These calculated values have been blurred a little, so none is exact

* α-quartz SiO2 (P3221), Hf on Si's site next to N on O's site: approximate DFT-HSE06 binding energy for Hf_Si^0 + N_O^- ⇌ (Hf_Si–N_O)^- (energy cost of separating the pair) -0.07 eV
* 2H-MoS2, pair made of nitrogen at the sulfur position and chlorine at the sulfur position (N_S–Cl_S): approximate DFT-HSE06 binding energy for Cl_S^+ + N_S^- ⇌ (Cl_S–N_S)^0 (energy cost of separating the pair) 0.38 eV
* monoclinic HfO2 (P21/c), C on O's site next to interstitial F: approximate DFT-HSE06 (remark: C_O–F_i can rearrange into a lower defect; the host may rearrange around F_i(0); F_i can rearrange into a lower defect) binding energy for neutral defects (energy cost of separating the pair) 4.23 eV
* 4H-SiC, pair made of a carbon vacancy and sulfur at the carbon position (V_C–S_C): approximate DFT-HSE06 binding energy for S_C^+ + V_C^- ⇌ (S_C–V_C)^0 (energy cost of separating the pair) 3.18 eV
* zincblende InP (F-43m), pair made of an indium vacancy and carbon at the phosphorus position (V_In–C_P): approximate DFT-HSE06 (remark: C_P–v_In can rearrange into a lower defect; v_In can rearrange into a lower defect) binding energy for C_P^- + V_In^2- ⇌ (C_P–V_In)^3- (energy cost of separating the pair) 0.24 eV
* zincblende Si0.5Ge0.5, pair made of hydrogen in an interstitial position and phosphorus at the germanium position (H_i–P_Ge), an ordered alloy: approximate DFT-HSE06 binding energy for neutral defects (energy cost of separating the pair) 1.94 eV
* HfZrO4 (Pc), N on O's site next to Y on Hf's site, an ordered alloy: approximate DFT-HSE06 binding energy for N_O^4+ + Y_Hf^- ⇌ (N_O–Y_Hf)^3+ (energy cost of separating the pair) 1.06 eV
* m-ZrO2, pair made of calcium at the zirconium position and calcium at the zirconium position (Ca_Zr–Ca_Zr): approximate DFT-HSE06 (remark: the host may rearrange around Ca_Zr–Ca_Zr(0); the host may rearrange around Ca_Zr(0)) binding energy for Ca_Zr^0 + Ca_Zr^0 ⇌ (Ca_Zr–Ca_Zr)^0 (energy cost of separating the pair) -0.08 eV
* wurtzite GaN (P63mc), pair made of sulfur at the nitrogen position and germanium at the gallium position (S_N–Ge_Ga): approximate DFT-HSE06 binding energy for neutral defects (energy cost of separating the pair) -1.02 eV
* β-Ga2O3 (C2/m), pair made of tin at the gallium position and chlorine at the oxygen position (Sn_Ga–Cl_O): approximate DFT-HSE06 binding energy for Cl_O^+ + Sn_Ga^+ ⇌ (Cl_O–Sn_Ga)^2+ (energy cost of separating the pair) -1.24 eV
* B4 ZnO, pair made of nitrogen at the oxygen position and silver at the zinc position (N_O–Ag_Zn): approximate DFT-HSE06 (remark: the host may rearrange around N_O(+3)) binding energy for Fermi level at the valence band maximum (energy cost of separating the pair) 0.62 eV
* rhombohedral AlLaO3, pair made of hafnium at the aluminum position and hafnium at the aluminum position (Hf_Al–Hf_Al): approximate DFT-HSE06 binding energy for Hf_Al^+ + Hf_Al^+ ⇌ (Hf_Al–Hf_Al)^2+ (energy cost of separating the pair) 0.15 eV
* diamond cubic Si (Fd-3m), pair made of substitutional boron and substitutional gold (B_Si–Au_Si): approximate DFT-HSE06 binding energy for Fermi level in the middle of the gap (energy cost of separating the pair) -0.28 eV
* rocksalt MgO, pair made of nitrogen at the oxygen position and gallium at the magnesium position (N_O–Ga_Mg): approximate DFT-HSE06 binding energy for Ga_Mg^+ + N_O^+ ⇌ (Ga_Mg–N_O)^2+ (energy cost of separating the pair) -0.62 eV
* cubic diamond (C), pair made of hydrogen in an interstitial position and substitutional germanium (H_i–Ge_C): approximate DFT-HSE06 (remark: Ge_C–H_i(0) is lower with its parts further apart) binding energy for neutral defects (energy cost of separating the pair) -0.15 eV
* alpha-quartz GeO2 (P3121), pair made of an oxygen vacancy and nitrogen at the oxygen position (V_O–N_O): approximate DFT-HSE06 (remark: N_O–v_O(+2) has rearranged away from the named sites; a lower state of N_O–v_O(+2) may be missing) binding energy for N_O^0 + V_O^2+ ⇌ (N_O–V_O)^2+ (energy cost of separating the pair) 0.62 eV